| Formula | Space group | Functional | High-frequency dielectric constant |
|---|---|---|---|
| monoclinic Li2CdSiSe4 | P21 | ML-HSE06 hybrid DFT | 4.84 |
| cubic lanthanum aluminum iron oxide La9Al3Fe4O24 | I213 | ML-HSE06 hybrid DFT | 4.20 |